Surrogate-model predictions

Within estimated HSE06, a complex of a Be atom occupying a Si site and a N interstitial in 4H-SiC is found to have a binding energy (positive if they attract) (Be_Si(-1) + N_i(0) → Be_Si–N_i(-1)) of 2.4 eV.

Within estimated HSE06, Be at a site normally held by Hf in the first coordination shell of an extra O atom between lattice sites in monoclinic HfO2 is found to have a binding energy (Fermi level at the host's own trapped hole's level) of 0.51 eV.